trigonal SnK$_{2}$S$_{6}$O$_{21}$ (space group P$\bar{3}$) / ML-r²SCAN / r2SCAN electronic dielectric constant: 2.33
Na4P4O12·4H2O (space group P-1) / ML-HSE06 / ε$_{∞}$: 2.20